Estimated by a model fitted to DFT

monoclinic ordered Hf0.5Zr0.5O2 in Pc, #7, complex formed by a substitutional Si impurity at the Hf site and a substitutional Ge impurity at the Hf site, alloy with ordered site occupancy / ML-estimated HSE06 (remark: shallow levels aren't counted) / (0/1+) charge transition level above the VBM 0.96 eV